{"compound": "beryllium nickel aluminum oxide (BeNiAl₄O₈)", "space_group": "R-3, #148", "method": "ML-HSE06", "lead of parallel spins over the best other order [meV per magnetic atom]": -1}
{"compound": "Ti8MnW7SN7", "space_group": "P4mm", "method": "ML-r2SCAN", "lead of parallel spins over the best other order [meV per magnetic atom]": -10}
{"compound": "chromium cobalt fluoride (Cr₄Co₁₁F₁₅)", "space_group": "I4/m, #87", "method": "ML-r2SCAN", "lead of parallel spins over the best other order [meV per magnetic atom]": -48}
{"compound": "Li6Ir", "space_group": "P4/mmm", "method": "ML-r2SCAN", "lead of parallel spins over the best other order [meV per magnetic atom]": -1}
{"compound": "ZnCrTiSe₃S", "space_group": "Cm, #8", "method": "ML-r2SCAN+rVV10", "lead of parallel spins over the best other order [meV per magnetic atom]": 2}
{"compound": "cobalt oxide (Co₂O)", "space_group": "P-3m1, #164", "method": "ML-r2SCAN", "lead of parallel spins over the best other order [meV per magnetic atom]": -4}
{"compound": "ZrAl₆Co₃Si₅Ag₂", "space_group": "Imma, #74", "method": "ML-r2SCAN", "lead of parallel spins over the best other order [meV per magnetic atom]": -1}
{"compound": "SrTiMgRuO₆", "space_group": "R3, #146", "method": "ML-r2SCAN+rVV10", "lead of parallel spins over the best other order [meV per magnetic atom]": 0}